Crystal & Theory & Remark & Result \\
\hline
Lu2O3(100)/TiS2(0001) & ML-r2SCAN+rVV10 with HSE06 band edges & - & barrier height for holes going from Lu2O3 to TiS2 -1.71 eV \\
Cu3PSe4(110)/AlAs(110) & ML-r2SCAN+rVV10 with HSE06 band edges & - & barrier height for holes going from Cu3PSe4 to AlAs 0.31 eV \\
cubic GeTe(110)/cubic C(100), coincidence cell 3 & ML-r2SCAN+rVV10 with HSE06 band edges & - & barrier height for holes going from GeTe to C 1.20 eV \\
P4/nmm PrOCl(001) on F-43m GaAs(111)B, fit 2 & ML-r2SCAN+rVV10 with HSE06 band edges & 4f levels left out & barrier height for holes going from PrOCl to GaAs -3.12 eV \\
Ba2BiSbO6(10-11)/NbFeSb(110) & ML-r2SCAN+rVV10 with HSE06 band edges & - & barrier height for holes going from Ba2BiSbO6 to NbFeSb -1.28 eV \\
Bi2O2Te(112)/Ge(100), coincidence cell 2 & ML-r2SCAN+rVV10 with HSE06 band edges & - & barrier height for holes going from Bi2O2Te to Ge -0.71 eV \\
Sr3As4(110)/GaAs(110), coincidence cell 2 & ML-r2SCAN+rVV10 with HSE06 band edges & - & barrier height for holes going from Sr3As4 to GaAs -0.03 eV \\
BaSiN2(010)/Cu3VSe4(100) & ML-r2SCAN+rVV10 with HSE06 band edges & - & barrier height for holes going from BaSiN2 to Cu3VSe4 0.71 eV \\
Si2CN4(100)/MoO3(100) & ML-r2SCAN+rVV10 with HSE06 band edges & - & barrier height for holes going from Si2CN4 to MoO3 1.82 eV \\
La2Si2O7(011)/NaCl(110) & ML-r2SCAN+rVV10 with HSE06 band edges & - & barrier height for holes going from La2Si2O7 to NaCl 0.51 eV \\
SrHfO3(001)/Ca3WO6(10-1) & ML-r2SCAN+rVV10 with HSE06 band edges & - & barrier height for holes going from SrHfO3 to Ca3WO6 0.09 eV \\
Ba2PbO4(001)/K2HgO2(001) & ML-r2SCAN+rVV10 with HSE06 band edges & - & barrier height for holes going from Ba2PbO4 to K2HgO2 0.34 eV \\
ThCu2P2(0001)/ZnO(10-10) & ML-r2SCAN+rVV10 with HSE06 band edges & - & barrier height for holes going from ThCu2P2 to ZnO 2.00 eV \\
P63mc ZnO(11-20) on Cmcm La3TaO7(100) & ML-r2SCAN+rVV10 with HSE06 band edges & - & barrier height for holes going from ZnO to La3TaO7 -0.04 eV \\
CuGaO2(01-12)/DyCl3(010) & ML-r2SCAN+rVV10 with HSE06 band edges & 4f levels left out & barrier height for holes going from CuGaO2 to DyCl3 2.78 eV \\
NiFe2O4(010) [spinel (110)]/TmOI(001) & ML-r2SCAN+rVV10 with HSE06 band edges & 4f levels left out & barrier height for holes going from NiFe2O4 to TmOI -0.07 eV \\
Fd-3m Mg2GeO4(110) on Pm-3m ScF3(110) & ML-r2SCAN+rVV10 with HSE06 band edges & - & barrier height for holes going from Mg2GeO4 to ScF3 2.58 eV \\
MgF2(100)/SiS2(100), coincidence cell 2 & ML-r2SCAN+rVV10 with HSE06 band edges & - & barrier height for holes going from MgF2 to SiS2 -4.51 eV \\
MgB4(100)/LaVO4(010) & ML-r2SCAN+rVV10 with HSE06 band edges & - & barrier height for holes going from MgB4 to LaVO4 4.94 eV \\
ScBO3(10-14)/ZnTe(100) & ML-r2SCAN+rVV10 with HSE06 band edges & - & barrier height for holes going from ScBO3 to ZnTe -3.96 eV \\
CsH(100)/InN(10-10) & ML-r2SCAN+rVV10 with HSE06 band edges & - & barrier height for holes going from CsH to InN -0.85 eV \\
RbBr(100)/hexagonal GaN(10-10) & ML-r2SCAN+rVV10 with HSE06 band edges & - & barrier height for holes going from RbBr to GaN -1.56 eV \\
cubic GaN(110)/Te2SO7(010), coincidence cell 2 & ML-r2SCAN+rVV10 with HSE06 band edges & - & barrier height for holes going from GaN to Te2SO7 3.07 eV \\
NaCl(100)/trigonal Si3N4(10-10) & ML-r2SCAN+rVV10 with HSE06 band edges & - & barrier height for holes going from NaCl to Si3N4 -1.58 eV \\